# A fitted model's guesses

- Ta3NbC (C2/m), (101) surface: ML-r²SCAN work function 4.38 eV
- Ca-Ni-Sn compound CaNi₄Sn₂ (P4₂/mnm), (211)-oriented surface: ML-r²SCAN work function 3.99 eV